Surrogate-model predictions

cubic Co(110) grown on orthorhombic CaSO<sub>4</sub>(001) by ML-r2SCAN+rVV10 (remark: this method failed a lab check: work of separation) => ideal work of separation (W<sub>sep</sub>) 0.58 J m-2
trigonal BaMg<sub>2</sub>Sb<sub>2</sub>(0001) grown on hexagonal MgTe(11-20) by ML-r2SCAN+rVV10 => ideal work of separation (W<sub>sep</sub>) 0.43 J m-2